Estimates, from a fitted model

For each compound: ML-estimated index of refraction; ML-estimated formation enthalpy [eV/atom]; ML-estimated bulk modulus B [GPa]; ML-estimated static dielectric constant; ML-estimated band gap [electronvolts]
Li<sub>2</sub>CuTe<sub>2</sub>S<sub>2</sub>O<sub>14</sub> is 1.72 -1.5 44.5 7.4 3.09
Mg<sub>9</sub>Ge<sub>2</sub>SN<sub>8</sub> is 2.14 -1.0 117 11 3.44
Eu2S3 is 2.77 -2.2 81 16 1.69
CdN [P3<sub>2</sub>21, #154] is 2.99 0.38 90 18 0.92
RbAlSiS<sub>4</sub> is 1.96 -1.3 21.2 6.8 4.34
KMnI3 is 1.97 -1.2 14.7 7.9 3.45
Dy<sub>2</sub>O<sub>0.03</sub>Se<sub>2.97</sub> is 2.94 -2.1 73 18 1.81
KTiAlO<sub>4</sub> is 1.67 -3.1 53 8 5.08
KCo(SO4)2 is 1.66 -1.7 37.3 6.4 2.86
Zn0.7395Rb0.2465Te0.755Sb0.259 is 3.03 -0.56 25.1 12 1.16
CsLu<sub>3</sub>S<sub>5</sub> is 2.32 -2.2 53 12 2.58
Cu<sub>7</sub>Te<sub>6</sub>Cl<sub>2</sub>Se<sub>18</sub> is 3.63 -0.16 32.2 18 1.08
Ba<sub>0.654</sub>Mg<sub>0.218</sub>Ca<sub>0.983</sub>Sr<sub>0.147</sub>C<sub>2</sub>O<sub>6</sub> is 1.66 -2.5 69 9 6.46
F<sub>2</sub> is 1.41 -0.22 4.01 2.8 6.13
TlICl<sub>2</sub> is 2.11 -0.68 13.8 11 2.20
AlInO<sub>3</sub> is 1.91 -2.7 210 11 4.30
Na<sub>2</sub>Zn<sub>2</sub>S<sub>3</sub>O<sub>12</sub> [P2<sub>1</sub>3, #198] is 1.59 -1.8 52 7.1 6.33
CsSbBrF<sub>3</sub> [I-42m, #121] is 1.66 -2.3 13.8 11 4.22
Ba<sub>0.85</sub>Zn<sub>0.15</sub>O is 1.99 -2.7 80 25 3.97
Ba<sub>3</sub>Bi<sub>2</sub>Te<sub>0.3</sub>W<sub>0.7</sub>O<sub>9</sub> is 2.33 -2.3 86 45 2.57
BeSiAs<sub>2</sub> is 3.16 -0.29 87 11 1.70
SeF<sub>6</sub> is 1.33 -1.6 6.9 3.6 6.77
Ca<sub>3</sub>Sb<sub>2</sub>(GeO<sub>4</sub>)<sub>3</sub> is 1.86 -2.3 72 11 3.99
Rb2Ba2S3O12 is 1.58 -2.3 37.8 8 7.48